Values estimated by a neural network for real and hypothetical materials (not calculations)

Calculations on 1L phosphorene/Nb2CS2 with ML-r2SCAN+rVV10 with HSE06 band edges (remark: this method failed a lab check) yield a Schottky barrier to the conduction band of 1.31 eV.